crystal & space group & case & functional & remark & result \\
\hline
Cu3Nb2N3Bi & Cmmm & - & ML-r2SCAN+rVV10 & - & estimated band gap 0.0 eV \\
YCd$_4$O(InO$_3$)$_3$ & Cm & - & ML-r²SCAN & without LO-TO splitting & top optical phonon 611 cm⁻¹ \\
Ag$_2$CuVTe$_4$ & P$\bar{4}$2m & (001) slab, from the bulk band edges & ML-r2SCAN+rVV10 & - & ionization potential 4.2 eV \\
Ga$_4$SbAs$_3$ & P$\bar{4}$3m & vanadium replacing Ga & ML-DD-RSH-CAM & further charges may be stable & transition level above valence band (0/-1) 0.8 eV \\